Machine-learning estimates, not calculations

| formula | symmetry | case | theory | remark | result |
|---|---|---|---|---|---|
| Si2N2O | Cmc21 | 1NN complex of the I-on-N substitution with the As-on-Si substitution | ML-estimated HSE06 | - | binding energy (positive if they attract) (Fermi level at mid-gap) 1.79 eV |
| bixbyite In2O3 | - | interstitial Co atom immediately neighbouring the Al_In substitutional defect | surrogate HSE06 | - | binding energy (positive if they attract) (Al_In(0) + Co_i(+3) → Al_In–Co_i(+3)) 0.63 eV |
| bulk 2H-MoS2 | - | nearest-neighbour pair of Na substituting for Mo and substitutional W on the Mo site | ML-estimated HSE06 | shallow levels aren't counted | (-2/-3) level measured from the valence band maximum 1.01 eV |
| 4H-SiC | - | single Al atom replacing Si adjacent to Al occupying one Si site | ML-predicted HSE06 | shallow levels aren't counted | ε(0/-1) above the valence band maximum 0.25 eV |
| monoclinic HfO2 | P21/c | Sn at a site normally held by Hf and one Be atom in place of a host Hf atom side by side | surrogate HSE06 | shallow levels aren't counted | distance of the 0/-2 level below the conduction band 4.23 eV |
| HfZrO4 | Pc | Fe in place of one Hf atom paired with an extra, interstitial Fe atom, an ordered alloy | ML-estimated HSE06 | shallow levels aren't counted | (+4/+3) level measured from the valence band maximum 0.58 eV |
| wurtzite AlN | - | Ti interstitial with charge +4 | surrogate r2SCAN | - | migration barrier 2.1 eV |
| InP | F-43m | interstitial S atom [+2], zinc-blende | estimated HSE06 | - | long-range migration barrier 1.38 eV |
| zinc-blende GaAs | F-43m | single In atom replacing Ga as a nearest neighbour of Si substituting for As | estimated HSE06 | - | pair binding energy at total charge -1 -0.04 eV |
| C-type Sc2O3 | - | nearest-neighbour pair of the Ga_Sc substitutional defect and Fe occupying one Sc site | ML-predicted HSE06 | shallow levels aren't counted | -2/-3 level relative to the VBM 5.47 eV |
| rutile (TiO2) | - | Zn-on-Ti substitution immediately neighbouring Li occupying one Ti site | surrogate HSE06 | shallow levels aren't counted | ε(0/-1) − E_V 0.33 eV |
| NiSi | Pnma | Mn(Si) diffusing via V(Si), orthorhombic | estimated r2SCAN | - | diffusion barrier 1.74 eV |
| alpha-Al2O3 | R-3c | I_O-Si_Al complex | ML-HSE06 | shallow levels aren't counted | ε(+3/+2) referenced to the valence band edge 0.24 eV |
| MgO | Fm-3m | N_O-P_Mg pair | estimated HSE06 | shallow levels aren't counted | transition level above valence band (+3/+2) 0.03 eV |
| sphalerite ZnSe | - | tantalum substituting for zinc paired with interstitial potassium | ML-HSE06 | - | complex binding energy, Ta_Zn(0) + K_i(+1) → Ta_Zn–K_i(+1) 0.19 eV |
| β-Si3N4 | - | Ag at a site normally held by Si adjacent to C occupying one Si site | ML-HSE06 | shallow levels aren't counted | ε(+1/0) referenced to the valence band edge 0.46 eV |
| α-quartz SiO2 | - | P occupying one Si site with one K atom in an interstitial position as its nearest neighbour | surrogate HSE06 | - | binding energy evaluated at the conduction band's bottom 0.51 eV |
| ZrSiO4 | I41/amd | W on Si's site next to interstitial Cu | surrogate HSE06 | shallow levels aren't counted | ε(+4/+3) referenced to the valence band edge 1.31 eV |
| quartz-type GeO2 | - | Mg on Ge's site next to Y on Ge's site | estimated HSE06 | - | binding energy (positive if they attract) (Mg_Ge(0) + Y_Ge(+1) → Mg_Ge–Y_Ge(+1)) 2.65 eV |
| monoclinic ZrO2 | - | Sc atom occupying a Zr site beside In at a Zr site | ML-predicted HSE06 | - | binding energy, neutral complex from neutral partners 1.02 eV |
| diamond-cubic Ge | Fd-3m | Sb atom occupying a Ge site paired with a Cu atom at an interstitial site | ML-HSE06 | shallow levels aren't counted | +2/0 ionization level above the VBM 0.64 eV |
| beta-Ga2O3 | C2/m | nearest-neighbor pair of a C interstitial and Al at a Ga site | surrogate HSE06 | - | stabilization energy of the pair in Al_Ga(0) + C_i(0) → Al_Ga–C_i(0) 0.08 eV |
| BeO | P63mc | Re interstitial carrying total charge +2, wurtzite | ML-HSE06 | - | hopping barrier for long-range diffusion 1.86 eV |
| InGaZnO4 | P2/m | sodium on the zinc site paired with strontium in place of one gallium atom, an ordered alloy | ML-HSE06 | shallow levels aren't counted | depth of the -1/-2 level below the CBM 1.81 eV |